Estimates, from a fitted model

# ML-estimated bulk modulus [GPa]; ML-estimated volume per atom [Å³]
Co4DyO7Pb (space group P31c) | 119 12.81
Mo1 O4 Zr1 | 209 11.24
YP6 | 60 19.78
Hf₀.₉₅Ta₀.₀₅O₂ | 199 11.39
Li2CaO2 | 88 10.67
Pt3 Se1 Ti1 | 158 16.30
Hf2 O7 Sm2 | 175 13.51
Ba2 H8 Ir1 O8 | 37.8 10.60
GdCo₀.₄Cu₀.₆O₂.₉₆₈ | 159 11.40
Ge3 Yb1 | 75 19.58
Fe3 O7 Ta1 | 183 11.34
As2 S7 Zr1 | 19.6 23.3
GaRePd22 | 195 14.68
O4 Ru1 Zn1 | 158 10.87
Co1 Eu1 Si3 | 95 16.47
ordered PBr₀.₅Cl₇.₅ | 7.7 27.9
C3 Ca7 O25 Pd6 | 105 12.24
LiK3(VO3)2 | 49.2 14.83
Br1 Co1 F1 (space group P4/nmm) | 29.1 18.49
O19 P20 Rh8 | 111 13.73
Na1 O6 Si2 Te1 | 60 12.78
BiTe6H12O15F9 | 27.6 12.27
HfTa2 | 147 19.73
Ag2 Au2 F11 Y1 | 46.1 15.14